1. SmNa<sub>3</sub>As<sub>2</sub>S<sub>8</sub> (010) surface (space group C2/c, no. 15), from the bulk band edges: ML-HSE06 (remark: 4f levels left out) ionization energy 5.79 eV
2. CaTa<sub>2</sub>O<sub>6</sub> (calcium metatantalate) (space group Pmc2<sub>1</sub>, no. 26), (112) face, from the bulk band edges: ML-r2SCAN ionization energy 7.28 eV
3. ZnIrCsH<sub>6</sub> (11-22) surface (space group P312, no. 149), from the bulk band edges: ML-r2SCAN ionization energy 5.33 eV
4. MgGeP<sub>2</sub> (magnesium germanium phosphide) (space group Pna2<sub>1</sub>, no. 33), (100) face, from the bulk band edges: ML-r2SCAN ionization energy 5.50 eV
5. ZnBeGe<sub>2</sub>As<sub>4</sub> (100) surface (space group I-4, no. 82), from the bulk band edges: ML-HSE06 ionization energy 5.19 eV
6. CaGe2O5 (space group C2/c), (011) surface, from the bulk band edges: ML-r2SCAN ionization energy 7.00 eV
7. HgLu<sub>2</sub>O<sub>4</sub> (51-1) surface (space group C2/m, no. 12), from the bulk band edges: ML-r2SCAN ionization energy 6.13 eV
8. Nb<sub>2</sub>Mg<sub>7</sub>LaN<sub>9</sub> (100) surface (space group C2/m, no. 12), from the bulk band edges: ML-HSE06 ionization energy 3.93 eV
9. V<sub>2</sub>TiSrO<sub>8</sub> (11-20) surface (space group P-3m1, no. 164), from the bulk band edges: ML-r2SCAN ionization energy 7.98 eV
10. Ba2NdGaO6 (space group C2/m), (130) surface, from the bulk band edges: ML-r2SCAN (remark: 4f levels left out) ionization energy 5.06 eV
11. RhAg<sub>12</sub>Mn<sub>3</sub>O<sub>16</sub> (1-11) surface (space group P-1, no. 2), from the bulk band edges: ML-HSE06 ionization energy 6.05 eV
12. AlBiBa<sub>2</sub>Se<sub>5</sub> (010) surface (space group Cmc2<sub>1</sub>, no. 36), from the bulk band edges: ML-HSE06 ionization energy 6.22 eV